Surrogate-model predictions

We ran ML-HSE06 on a cadmium–cadmium defect pair (Cd<sub>Si</sub>–Cd<sub>Si</sub>) in α-quartz silica and found that its complex binding energy (> 0 is attractive) for (Cd<sub>Si</sub>-Cd<sub>Si</sub>)<sup>2-</sup> formed from Cd<sub>Si</sub><sup>1-</sup> + Cd<sub>Si</sub><sup>1-</sup> is 0.37 eV.

We ran surrogate HSE06 on C on W's site next to N on Se's site in 2H-WSe2 [P63/mmc] and found that its complex binding energy (> 0 is attractive) for (C<sub>W</sub>-N<sub>Se</sub>)<sup>1-</sup> formed from C<sub>W</sub><sup>0</sup> + N<sub>Se</sub><sup>1-</sup> is -0.21 eV.

We ran ML-HSE06 on a beryllium–iron defect pair (Be<sub>Sr</sub>–Fe<sub>Ti</sub>) in antiferrodistortive STO and found that its complex binding energy (> 0 is attractive) for (Be<sub>Sr</sub>-Fe<sub>Ti</sub>)<sup>2-</sup> formed from Be<sub>Sr</sub><sup>0</sup> + Fe<sub>Ti</sub><sup>2-</sup> is 0.11 eV.

We ran ML-estimated HSE06 on a chlorine–iron defect pair (Cl<sub>O</sub>–Fe<sub>Ge</sub>) in hexagonal germania and found that its complex binding energy (> 0 is attractive) for (Cl<sub>O</sub>-Fe<sub>Ge</sub>)<sup>2+</sup> formed from Cl<sub>O</sub><sup>1+</sup> + Fe<sub>Ge</sub><sup>1+</sup> is -0.22 eV.

When a fluorine–beryllium defect pair (F<sub>O</sub>–Be<sub>i</sub>) in wurtzite zinc oxide [P6<sub>3</sub>mc] is calculated with surrogate HSE06, the complex binding energy (> 0 is attractive) for (F<sub>O</sub>-Be<sub>i</sub>)<sup>1+</sup> formed from F<sub>O</sub><sup>1+</sup> + Be<sub>i</sub><sup>2+</sup> + 2 e⁻ is -0.48 eV.

We ran estimated HSE06 on P on Zn's site next to a vacancy of O in InGaZnO4 [P2/m] (an ordered alloy) and found that its complex binding energy (> 0 is attractive) for E<sub>F</sub> at midgap is -1.21 eV.

We ran surrogate HSE06 on a magnesium–tin defect pair (Mg<sub>Si</sub>–Sn<sub>Si</sub>) in β-silicon nitride [P6<sub>3</sub>/m] and found that its complex binding energy (> 0 is attractive) for (Mg<sub>Si</sub>-Sn<sub>Si</sub>)<sup>1+</sup> formed from Mg<sub>Si</sub><sup>0</sup> + Sn<sub>Si</sub><sup>0</sup> + h⁺ is 0.39 eV.

We ran estimated HSE06 on a niobium–manganese defect pair (Nb<sub>Si</sub>–Mn<sub>i</sub>) in diamond cubic silicon and found that its complex binding energy (> 0 is attractive) for (Nb<sub>Si</sub>-Mn<sub>i</sub>)<sup>2+</sup> formed from Nb<sub>Si</sub><sup>1+</sup> + Mn<sub>i</sub><sup>1+</sup> is 0.25 eV.

We ran ML-HSE06 on Cl on O's site next to interstitial Ni in beta-Ga2O3 [C2/m] and found that its complex binding energy (> 0 is attractive) for (Cl<sub>O</sub>-Ni<sub>i</sub>)<sup>2+</sup> formed from Cl<sub>O</sub><sup>1+</sup> + Ni<sub>i</sub><sup>1+</sup> is -0.47 eV.

When a gallium–phosphorus defect pair (Ga<sub>In</sub>–P<sub>In</sub>) in zinc-blende indium phosphide is calculated with surrogate HSE06, the complex binding energy (> 0 is attractive) for (Ga<sub>In</sub>-P<sub>In</sub>)<sup>1+</sup> formed from Ga<sub>In</sub><sup>0</sup> + P<sub>In</sub><sup>1+</sup> is 0.05 eV.

When a lithium–titanium defect pair (Li<sub>Al</sub>–Ti<sub>Al</sub>) in sapphire (aluminum oxide) is calculated with surrogate HSE06, the complex binding energy (> 0 is attractive) for (Li<sub>Al</sub>-Ti<sub>Al</sub>)<sup>3-</sup> formed from Li<sub>Al</sub><sup>2-</sup> + Ti<sub>Al</sub><sup>1-</sup> is -0.91 eV.

We ran ML-HSE06 on a vacancy–beryllium defect pair (V<sub>Ga</sub>–Be<sub>i</sub>) in wurtzite gallium nitride [P6<sub>3</sub>mc] and found that its complex binding energy (> 0 is attractive) for (V<sub>Ga</sub>-Be<sub>i</sub>)<sup>2+</sup> formed from V<sub>Ga</sub><sup>0</sup> + Be<sub>i</sub><sup>2+</sup> is 2.1 eV.

When a gallium–copper defect pair (Ga<sub>Ge</sub>–Cu<sub>i</sub>) in diamond-cubic germanium is calculated with ML-estimated HSE06, the complex binding energy (> 0 is attractive) for E<sub>F</sub> at midgap is 0.41 eV.

When a carbon–molybdenum defect pair (C<sub>Si</sub>–Mo<sub>Si</sub>) in 4H-silicon carbide [P6<sub>3</sub>mc] is calculated with surrogate HSE06, the complex binding energy (> 0 is attractive) for neutral pair from neutral constituents is 0.32 eV.

We ran ML-predicted HSE06 on a lanthanum–nickel defect pair (La<sub>Ti</sub>–Ni<sub>i</sub>) in rutile (titanium dioxide) and found that its complex binding energy (> 0 is attractive) for (La<sub>Ti</sub>-Ni<sub>i</sub>)<sup>0</sup> formed from La<sub>Ti</sub><sup>1-</sup> + Ni<sub>i</sub><sup>1+</sup> is 0.13 eV.

We ran ML-estimated HSE06 on Re on Sn's site next to interstitial K in alpha-SnO [P4/nmm] and found that its complex binding energy (> 0 is attractive) for E<sub>F</sub> at the VBM is -0.64 eV.